Rough figures, taken from calculations and perturbed at random.

If you need the segregation energy from bulk Si for an interfacial In_Ge or In_Si defect in the Si₀.₅Ge₀.₅/Si(001) heterostructure (0.84×10¹⁴ per cm²) (remark: the alloy is an ordered stand-in), approximate r2SCAN meta-GGA gives -0.27 eV.
Applied to the complex formed by antisite boron on the nitrogen sublattice and a carbon-for-nitrogen substitution in hexagonal boron nitride, approximate HSE06 hybrid DFT gives the donor level (+/0) below Ec as about 3.8 eV.
Here the energy barrier for migration along [0 0 1] for migration of the titanium interstitial in zircon-type hafnium silicate (I4₁/amd, charge state +2, unpaired electrons: 2) is given by approximate HSE06 hybrid DFT as about 0.02 eV.
Result for the complex formed by a magnesium-for-hafnium substitution and a silicon-for-hafnium substitution in monoclinic hafnia (remark: the host may rearrange around Mg_Hf–Si_Hf(+1); a lower state of Mg_Hf–Si_Hf(+1) may be missing; the host may rearrange around Mg_Hf–Si_Hf(0)), approximate HSE06 hybrid DFT level, donor level (+/0) above Ev: 1.0 eV.
